In3Cu2Zn2Si4 [Immm]
functional: ML-r²SCAN
spin polarization of the current: 15 %

Ba4FeSn3O12 [R-3m]
functional: ML-r2SCAN+U
spin polarization of the current: 100 %

CeMgAg [P-62m]
functional: ML-r²SCAN
spin polarization of the current: -19 %

Sc6CuTe2 [P-62m]
functional: ML-r2SCAN+rVV10
spin polarization of the current: 19 %

Ir2TaGa [P63/mmc]
functional: ML-r²SCAN
spin polarization of the current: 12 %

Ca5Co2Sn15 [P6/mmm]
functional: ML-r²SCAN
spin polarization of the current: 11 %

BaScMnS4 [Cmcm]
functional: ML-r²SCAN
spin polarization of the current: 100 %

MoZnGe4 [I4/mcm]
functional: ML-r²SCAN
spin polarization of the current: 6 %

Rh6IrGa [P4/mmm]
functional: ML-r²SCAN
spin polarization of the current: -2 %

CuFeAl [I4mm]
functional: ML-r²SCAN
spin polarization of the current: 65 %

Gd2Tc3B6 [C2/c]
functional: ML-r²SCAN
spin polarization of the current: -7 %

Ba6IrO8 [Fm-3m]
functional: ML-r²SCAN
spin polarization of the current: -100 %

Mn3RuAl4 [Cmmm]
functional: ML-r²SCAN
spin polarization of the current: 8 %

V2MnSi6 [C222]
functional: ML-r²SCAN
spin polarization of the current: -71 %

LaPtCrO6 [P-31c]
functional: ML-r²SCAN
spin polarization of the current: 100 %

CoC2 [I4/mmm]
functional: ML-r²SCAN
spin polarization of the current: 6 %

Ti8Mn7FeNiPd7 [Imma]
functional: ML-r²SCAN
spin polarization of the current: 11 %

Co12Ni17 [I-43m]
functional: ML-r²SCAN
spin polarization of the current: 78 %

Ca21AlNi39MoPt14 [Fmm2]
functional: ML-r²SCAN
spin polarization of the current: 15 %

Cr2MnFeO [P4/mmm]
functional: ML-r²SCAN
spin polarization of the current: 3 %

Ni6IrCu [P4/mmm]
functional: ML-r²SCAN
spin polarization of the current: 41 %

Y12Mn2Te9As [Pm-3m]
functional: ML-r2SCAN+rVV10
spin polarization of the current: -17 %

NbIn2Ni8Pd [Cmmm]
functional: ML-r²SCAN
spin polarization of the current: 9 %

Y4As3IrSi4 [P-4m2]
functional: ML-r²SCAN
spin polarization of the current: 1 %